Machine-learning estimates, not calculations

| crystal | functional | remark | work of separation [J/m²] |
|---|---|---|---|
| YGe(111) (Cmcm)/actinium(110) (Fm3̄m) stack | estimated r²SCAN+rVV10 | - | 1.4 |
| beryllium oxide (112̄0) (P6₃mc)/silver gallium sulfide (101) (I4̄2d) stack | estimated r²SCAN+rVV10 | - | 0.4 |
| platinum dioxide (100) (Pnnm)/gallium(II) sulfide (0001) (P6₃/mmc) stack | estimated r²SCAN+rVV10 | - | 0.4 |
| CaMg₂Sb₂(0001) (P3̄m1)/KLaTe₂(0001) (R3̄m) stack | estimated r²SCAN+rVV10 | - | 0.5 |
| tantalum ditelluride (201̄) (C2/m)/NbIr(100) (P4/mmm) stack | estimated r²SCAN+rVV10 | - | 1.9 |
| Ba₃SnO(100) (Pm3̄m)/niobium arsenide (001) (I4₁md) stack | estimated r²SCAN+rVV10 | - | 2.1 |
| hafnium oxide (110) (Pca2₁)/copper(I) iodide (112̄0) (P6₃mc) stack | estimated r²SCAN+rVV10 | - | 0.6 |
| Si₃Ge(210) (P4̄m2) [diamond structure (310)]/KInTe₂(110) (I4/mcm) stack | estimated r²SCAN+rVV10 | - | 1.1 |
| tantalum disulfide (0001) (P6₃/mmc)/beryllium sulfide (111)B (F4̄3m) stack | estimated r²SCAN+rVV10 | this method failed a lab check: work of separation | 0.7 |
| hafnium diboride (0001) (P6/mmm)/ZrRh₃(111) (Pm3̄m) stack | estimated r²SCAN+rVV10 | - | 5.4 |
| niobium phosphide (101) (I4₁md)/Cr₅B₃(112) (I4/mcm) stack | estimated r²SCAN+rVV10 | - | 4.3 |
| AlInP₂(112) (P4̄m2) [zincblende (110)]/barium hydride iodide (001) (P4/nmm) stack | estimated r²SCAN+rVV10 | - | 0.2 |
| vanadium diboride (101̄2) (P6/mmm)/copper aluminum ditelluride (001) (I4̄2d) stack | estimated r²SCAN+rVV10 | this method failed a lab check: work of separation | 2.3 |
| titanium aluminide (001) (P4/mmm)/barium peroxide (001) (I4/mmm) stack | estimated r²SCAN+rVV10 | this method failed a lab check: work of separation | 6.6 |
| niobium(110) on scheelite-structured barium tungstate (001) | estimated r²SCAN+rVV10 | this method failed a lab check: a work of adhesion's change between two substrates | 1.5 |
| scandium monogermanide (001) (Cmcm)/aluminum(111) (Fm3̄m) stack | estimated r²SCAN+rVV10 | - | 1.8 |